# Predictions of a model fitted to DFT (not first-principles results)

ML-r²SCAN predicts that Fe₄B (Pbcm) has a net magnetic moment μ of 2.004 Bohr magnetons per atom.
ML-r²SCAN gives Nb₂Ni (I4/mcm) a bulk modulus under hydrostatic loading of 207 GPa.
ML-r2SCAN+rVV10 gives V₂Sn₈Te₂PtSe₁₄ (I4̄2m) a B/G of 2.36.
ML-r²SCAN gives Ba₅Ge₂Sb (I4/mcm) an elastic stiffness constant C12 of 16 GPa.
ML-r2SCAN+rVV10 predicts that C₁₄H₁₄As₂ (P1̄) has an energy offset between the first and second valence bands of 0.025 eV.
ML-r2SCAN + SOC predicts that BaCuTaSe₄ (P2₁/m) has a valence-band spin-splitting energy of 0.00 meV.
ML-r2SCAN+rVV10 shifted to the HSE06 gap predicts that C6H18CoHgN4S5Bi2 (P-1) has an Abbe coefficient of 12.5.
ML-r²SCAN gives V₃FeO₉ (Cc) an estimated volumetric deformation potential of the energy gap of -0.18 eV.